Output of a DFT surrogate for known or invented materials:

We ran ML-r2SCAN with hybrid band edges on amorphous B0.7Al0.3O1.5 on GaN (remark: a learned potential made the glass; this method failed a lab check) and found that its electron barrier from GaN into B0.7Al0.3O1.5 is 4.30 eV.
When amorphous La0.9Ca0.1O1.45 on GaN is calculated with ML-r2SCAN with hybrid band edges (remark: a learned potential made the glass; this method failed a lab check), the electron barrier from GaN into La0.9Ca0.1O1.45 is 1.65 eV.
We ran ML-r2SCAN with hybrid band edges on amorphous TaO1.82N0.45 on GaN (remark: a learned potential made the glass; this method failed a lab check) and found that its electron barrier from GaN into Ta1O1.82N0.45 is 0.81 eV.
When amorphous V0.8Y0.2O2.3 on ML WSe2 is calculated with ML-r2SCAN with hybrid band edges (remark: a learned potential made the glass; this method failed a lab check), the electron barrier from WSe2 into V0.8Y0.2O2.3 is -0.29 eV.
When amorphous La0.6Si0.4O1.46N0.16 on 4H-SiC is calculated with ML-r2SCAN with hybrid band edges (remark: a learned potential made the glass; this method failed a lab check), the electron barrier from 4H-SiC into La0.6Si0.4O1.46N0.16 is 1.36 eV.
When amorphous Al0.5Ta0.5O1.45N0.36 on 4H-SiC is calculated with ML-r2SCAN with hybrid band edges (remark: a learned potential made the glass; this method failed a lab check), the electron barrier from 4H-SiC into Al0.5Ta0.5O1.45N0.36 is 0.10 eV.
When amorphous Si0.7Ta0.3O2.15 on 4H-SiC is calculated with ML-r2SCAN with hybrid band edges (remark: a learned potential made the glass; this method failed a lab check), the electron barrier from 4H-SiC into Si0.7Ta0.3O2.15 is 1.53 eV.
We ran ML-r2SCAN with hybrid band edges on amorphous B0.6Ge0.4O1.7 on GaN (remark: a learned potential made the glass; this method failed a lab check) and found that its electron barrier from GaN into B0.6Ge0.4O1.7 is 2.73 eV.